Estimates for ideal, clean interfaces

P4/mbm Hf3Ge2(100) on Cmcm BaPd(010)
functional: estimated r²SCAN+rVV10
work of separation W_sep: 1.67 J/m²

cubic MgSe2(100)/tetragonal CdSnAs2(101) interface
functional: estimated r²SCAN+rVV10
work of separation W_sep: 0.43 J/m²

cubic Li(100)/tetragonal Nb3B2(111) interface
functional: estimated r²SCAN+rVV10
work of separation W_sep: 2.32 J/m²

rhombohedral InF3(01-12)/cubic BaF2(111) interface
functional: estimated r²SCAN+rVV10
work of separation W_sep: 1.01 J/m²

P4/mmm NbIr(110) on Pm-3n V3Sb(100)
functional: estimated r²SCAN+rVV10
work of separation W_sep: 4.35 J/m²

cubic CoSi(110)/orthorhombic WTe2(001) interface
functional: estimated r²SCAN+rVV10
work of separation W_sep: 0.62 J/m²

Fd-3m LaRu2(100) on Fd-3m NdMg2(100)
functional: estimated r²SCAN+rVV10
work of separation W_sep: 2.93 J/m²

Pnma SrRuO3(010) on Pa-3 PtP2(100)
functional: estimated r²SCAN+rVV10
remark: this method failed a lab check: work of separation
work of separation W_sep: 2.35 J/m²

orthorhombic PtGe2(010)/tetragonal Ba2CaWO6(110) interface
functional: estimated r²SCAN+rVV10
remark: this method failed a lab check: work of separation
work of separation W_sep: 1.39 J/m²

Pm-3m YbHg(100) on P4/mmm TiAlN2(001) [rock salt (100)]
functional: estimated r²SCAN+rVV10
work of separation W_sep: 1.72 J/m²

cubic BN(110)/monoclinic GdNbO4(010) interface
functional: estimated r²SCAN+rVV10
work of separation W_sep: 1.67 J/m²

hexagonal YSi2(10-11)/cubic YNiSb(110) interface
functional: estimated r²SCAN+rVV10
remark: this method failed a lab check: work of separation
work of separation W_sep: 1.78 J/m²

cubic Ag(111)/cubic ScSb(100) interface
functional: estimated r²SCAN+rVV10
work of separation W_sep: 1.33 J/m²

trigonal BaMg2Bi2(0001)/tetragonal CdGeAs2(110) interface
functional: estimated r²SCAN+rVV10
work of separation W_sep: 0.72 J/m²

cubic InTe(111)/tetragonal MoSi2(110) interface
functional: estimated r²SCAN+rVV10
work of separation W_sep: 1.69 J/m²

cubic YP(100)/monoclinic TiO(201) interface
functional: estimated r²SCAN+rVV10
work of separation W_sep: 1.59 J/m²

rhombohedral RbTmS2(0001)/rhombohedral TlErS2(0001) interface
functional: estimated r²SCAN+rVV10
work of separation W_sep: 0.81 J/m²

hexagonal Hf2S(0001)/cubic BaF2(111) interface
functional: estimated r²SCAN+rVV10
remark: this method failed a lab check: work of separation
work of separation W_sep: 0.98 J/m²

hexagonal YGa2(0001)/cubic CoAl(100) interface
functional: estimated r²SCAN+rVV10
work of separation W_sep: 4.72 J/m²

orthorhombic SrIn2O4(100)/trigonal SnSe2(0001) interface
functional: estimated r²SCAN+rVV10
work of separation W_sep: 0.38 J/m²

cubic PtIn2(111)/rhombohedral RbLaO2(10-14) interface
functional: estimated r²SCAN+rVV10
remark: this method failed a lab check: work of separation
work of separation W_sep: 0.76 J/m²

orthorhombic NdRhO3(001)/cubic KTaO3(110) interface
functional: estimated r²SCAN+rVV10
work of separation W_sep: 2.64 J/m²

I4/mmm Pa(110) on Im-3m Nb(110)
functional: estimated r²SCAN+rVV10
work of separation W_sep: 3.73 J/m²

trigonal SrZn2As2(10-11)/rhombohedral RbSmSe2(10-11) interface
functional: estimated r²SCAN+rVV10
work of separation W_sep: 0.55 J/m²